compound; symmetry; case; functional; remark; result
HfW2C2N2; P2; (011) surface; ML-DFT (r2SCAN); -; surface energy σ 2.72 J m⁻²
β-(In0.25Ga0.75)2O3/β-Al0.25In0.25Ga1.5O3 heterostructure on β-Al0.75Ga1.25O3(001); -; -; an ML model of a dielectric-dependent hybrid + SOC; this method failed a lab check; electron barrier from β-In0.5Ga1.5O3 into β-Al0.25In0.25Ga1.5O3 0.39 eV
K3Rb3Pa2F16; I4/mmm; -; ML-DFT (r2SCAN); -; static relative permittivity 6.7
amorphous Zn57Al43 oxide; -; -; ML-r2SCAN+rVV10; a learned potential made the glass; energy of formation ΔEf -2.35 eV atom⁻¹
In4Ga3O9(VO4); No. 146; -; ML-hybrid DFT (HSE06); -; predicted band gap 3.81 eV
BaNb2O6; No. 60; (100) facet, from the bulk band edges; ML-DFT (r2SCAN); -; E_vac − E_VBM 4.01 eV
amorphous C38Al40H22 at 2.109 g/cm³; -; -; ML-DFT (r2SCAN); a learned potential made the glass; DC dielectric constant 9.6
BaGdMgWO5N; P1; (211) surface; ML-DFT (r2SCAN); -; surface energy σ 1.21 J m⁻²
fcc Ag (100)/trigonal SiO2 (10-10) interface; -; -; ML-r2SCAN+rVV10; this method failed a lab check; work of separation 1.53 J m⁻²
Fe; No. 213; isolated Mg solute atom; ML-DFT (r2SCAN); -; solution energy relative to the elemental solute 0.92 eV
K6ZnO4; No. 186; 300 K; ML-DFT (r2SCAN); -; lattice thermal conductivity without isotope scattering 1.57 W/mK
NaNbO3/KTaO3 heterostructure on NaTaO3(001); -; -; an ML model of a dielectric-dependent hybrid + SOC; this method failed a lab check; hole barrier from NaNbO3 into KTaO3 0.08 eV
Te0.45Sb0.34Si0.21 glass; -; -; ML-r2SCAN+rVV10; a learned potential made the glass; energy of formation ΔEf 0.06 eV atom⁻¹
Sr5Mn2Sn7; No. 69; -; ML-DFT (r2SCAN); -; free-carrier plasma frequency 1.79 eV
SrCo3Si6; No. 121; -; ML-DFT (r2SCAN); -; free-carrier plasma frequency 2.87 eV
Y3Cd3As3S2O; P1; -; ML-r2SCAN+rVV10, quasi-harmonic to first order; -; mean linear thermal expansion coefficient at 300 K from r2SCAN 10.4 ×10⁻⁶ K⁻¹
fcc Au (111)/orthorhombic LaGaO3 (001) interface, coincidence cell 2; -; -; ML-r2SCAN+rVV10; this method failed a lab check; work of separation 0.85 J m⁻²
La2PtO4; Cmce; at 300 K; ML-DFT (r2SCAN); -; lattice thermal conductivity without isotope scattering 7.8 W/mK
Ba2Sn2AsP3; No. 2; -; ML-DFT (r2SCAN); -; electron effective mass 0.48 m0
Sc; No. 229; isolated Cu solute atom; ML-DFT (r2SCAN); -; solution energy relative to the elemental solute 0.14 eV
HgBe7Te8; P1; -; ML-DFT (r2SCAN); -; heat of formation -0.40 eV atom⁻¹
BaCa3Ge2; No. 26; V_Ge, optimal growth conditions for forming the defect; ML-r2SCAN with HSE06 band edges; further charges may be stable; defect formation energy with EF halfway between the VBM and CBM 0.38 eV
AgIn2AsS2; No. 119; -; ML-DFT (r2SCAN); without LO-TO splitting; highest phonon wavenumber at q = 0 (without LO–TO splitting) 296 1/cm
Ta0.62La0.38O2.12 glass; -; -; ML-r2SCAN+rVV10; a learned potential made the glass; density 7.36 g/cm³
amorphous SiO2/HfO2 with an oxide layer of 75% Nb and 25% Sc; -; -; ML-DFT (r2SCAN); "a learned potential made the glass; this method failed a lab check; the HfO2 is largely crystalline"; ΔVth -0.144 V
Rh/4H-SiC (000-1) Schottky contact; -; -; ML-r2SCAN with HSE06 band edges; this method failed a lab check; Schottky barrier to the conduction band 1.23 eV
YPd2Si2; No. 139; -; ML-DFT (r2SCAN); -; electron-phonon resistivity at 300 K 14.2 micro-ohm cm
HgCdTe (Hg fraction 0.6875)/MgTe heterostructure on CdTe(001); -; -; ML-HSE06 + SOC; this method failed a lab check; electron barrier from Hg0.6875Cd0.3125Te into MgTe 1.72 eV
Ca2Mn5Si2Ni5; No. 1; (100) facet; ML-DFT (r2SCAN); -; r²SCAN adsorption energy of CO -2.11 eV
Y0.54Si0.33Sc0.13O1.66 glass; -; -; ML-DFT (r2SCAN); a learned potential made the glass; predicted band gap including tail states 4.47 eV
Si/GeSn (Sn fraction 0.09375) heterostructure on Ge(001); -; -; ML-HSE06 + SOC; this method failed a lab check; hole barrier from Si into Ge0.90625Sn0.09375 -0.73 eV
LaZn15Ir2Pd; R3m; -; ML-DFT (r2SCAN); -; predicted band gap 0.00 eV